- 1L-SnO supported on ZrTe2: ML-r²SCAN+rVV10 with HSE06 band edges (remark: this method failed a lab check) E_c − E_F at the interface 2.7 eV
- 1L-phosphorene supported on NbC(100): ML-r²SCAN+rVV10 with HSE06 band edges (remark: this method failed a lab check) E_c − E_F at the interface 0.2 eV